Estimates, from a fitted model

For each compound: ML-estimated formation enthalpy [eV/atom]; ML-estimated Debye characteristic temperature [K]
Zn-Pt compound Zn3Pt | -0.41 267
Y5In4 | -0.58 219
Ca19In8C7 | -0.41 321
Sr-Ni compound Sr2Ni3 | -0.10 217
strontium copper silicide (Sr4Cu19Si8) | -0.24 344
Ni-Zr compound Ni51Zr14 | -0.46 378
Yb-Pb compound YbPb4 | -0.33 122
YbSCl | -2.4 210